ML estimates for materials that may not exist (not first-principles results):

BaTaSe3 (barium tantalum selenide) in P63/mmc, hexagonal, neutral Ta monovacancy, at the Ta-rich extreme | ML-r2SCAN+rVV10 | E_f 1.4 eV
Ag2MgSnS4 (silver magnesium tin sulfide) in I-42m, tetragonal, neutral S monovacancy, at the S-rich extreme | ML-HSE06 hybrid DFT | E_f 1.9 eV
Rb4AgNp3O12 (rubidium silver neptunium oxide) in Im-3m, cubic, neutral O monovacancy, at the O-rich extreme | ML-r2SCAN0 | E_f 2.6 eV
TaFeB2 in Pnma, neutral B vacancy, B-rich | ML-r2SCAN meta-GGA | E_f 1.5 eV
ordered In0.8Al0.2Sb in R3m, rhombohedral, neutral In monovacancy, at the In-rich extreme | ML-r2SCAN+rVV10 | E_f 2.4 eV
ordered Si0.5Sn0.5O2 in Cmmm, orthorhombic, neutral O monovacancy, at the O-rich extreme | ML-HSE06 hybrid DFT | E_f 4.3 eV
NaNdS2 (sodium neodymium sulfide) in R-3m, rhombohedral, neutral S monovacancy, at the S-rich extreme | ML-r2SCAN+rVV10 | E_f 5.0 eV
La2Sr2RuHg2 in C2/m, neutral La vacancy, La-rich | ML-r2SCAN meta-GGA | E_f 2.3 eV
Ni2Zn3Ge (nickel zinc germanide) in Fd-3m, cubic, neutral Ni monovacancy, at the Ni-rich extreme | ML-r2SCAN meta-GGA | E_f 1.0 eV
Co8Sc3Ga4HfO24 in P4/m, tetragonal, neutral O monovacancy, at the O-rich extreme | ML-r2SCAN meta-GGA | E_f 3.7 eV
Bi2CdO4 in P21/c, neutral Cd vacancy, Cd-rich | ML-r2SCAN meta-GGA | E_f 4.8 eV
ordered Na0.5Li0.5C6 in P6/mmm, hexagonal, neutral Li monovacancy, at the Li-rich extreme | ML-r2SCAN meta-GGA | E_f 1.1 eV
FeTbO3 (iron terbium oxide) in R-3c, rhombohedral, neutral O monovacancy, at the O-rich extreme | ML-r2SCAN+U | E_f 4.9 eV
LaMnSi2 (lanthanum manganese silicide) in P21/m, monoclinic, neutral Si monovacancy, at the Si-rich extreme | ML-r2SCAN meta-GGA | E_f 1.4 eV
CaSiO3 in P-1, triclinic, neutral Ca monovacancy, at the Ca-rich extreme | ML-r2SCAN meta-GGA | E_f 11.1 eV
Ba2Nb2Al3RuO4 in I4/mmm, neutral Al vacancy, Al-rich | ML-r2SCAN meta-GGA | E_f 2.6 eV
V4Co2C (vanadium cobalt carbide) in Fd-3m, cubic, neutral Co monovacancy, at the Co-rich extreme | ML-r2SCAN meta-GGA | E_f 1.8 eV
ScTi6In11PdPt4 in P-3m1, neutral In vacancy, In-rich | ML-r2SCAN meta-GGA | E_f 1.5 eV
Fr2NaCrH6 (francium sodium chromium hydride) in P-3m1, trigonal, neutral Na monovacancy, at the Na-rich extreme | ML-r2SCAN meta-GGA | E_f 2.4 eV
Nb-Rh compound Nb8Rh in R-3, rhombohedral, neutral Rh monovacancy, at the Rh-rich extreme | ML-r2SCAN meta-GGA | E_f 4.0 eV
ZnSc7O12 (zinc scandium oxide) in R-3, rhombohedral, neutral O monovacancy, at the O-rich extreme | ML-r2SCAN meta-GGA | E_f 0.0 eV
NaGdSiS4 in P21/m, neutral S vacancy, S-rich | ML-r2SCAN+rVV10 | E_f 2.7 eV
Y3InO6 (yttrium indium oxide) in R-3, rhombohedral, neutral O monovacancy, at the O-rich extreme | ML-r2SCANh | E_f 5.5 eV
BaSn3Te4 in Cmmm, neutral Te vacancy, Te-rich | ML-r2SCAN+rVV10 | E_f 2.4 eV